Machine-learning estimates, not calculations

When migration of interstitial Mg in SiC (F-43m) (3C, charge +2) is calculated with ML-estimated r2SCAN, the migration energy is 2.53 eV. We ran ML-predicted HSE06 on phosphorus at a zirconium site beside sodium substituting for zirconium in HfZrO4 (Pc) (an ordered alloy) (remark: shallow levels aren't counted) and found that its distance of the -4/-6 level below the conduction band is 0.19 eV. When a nearest-neighbor pair of the Hf vacancy and Na at a Hf site in monoclinic HfO2 (P21/c) is calculated with ML-estimated HSE06 (remark: shallow levels aren't counted), the transition level above valence band (-5/-7) is 2.91 eV. When a nearest-neighbor pair of Ta at a B site and Mg replacing a B atom in h-BN (P63/mmc) is calculated with estimated HSE06, the charge-conserving binding energy for Mg_B(-1) + Ta_B(+2) → Mg_B–Ta_B(+1) is 2.57 eV.